Predictions of a model fitted to DFT for known or invented materials:

Rb₃NiO₃ [#2] / ML-r2SCAN+U / net magnetization: 0.006 T